Q: What does ML-r2SCAN give for Ag3Sn in contact with a-SiO2 (remark: a learned potential made the glass)?
A: The unrelaxed work of adhesion is 0.06 J/m².

Task: estimate the ML-r2SCAN+rVV10 result for a-Si0.76La0.24O1.742N0.092 (remark: a learned potential made the glass).
Answer: energy of formation ΔEf -3.06 eV/atom

Q: What does an ML model of a learned potential give for a-Al17Ge22Se11S50?
A: The mass density (ρ) is 3.00 g/cm³.

Task: estimate the ML-HSE06 on a learned potential's paths result for U_i migration in Rb2PbUSe4 in P2/m, #10 (ion charge: 1, path: the easiest).
Answer: activation energy for migration 1.09 eV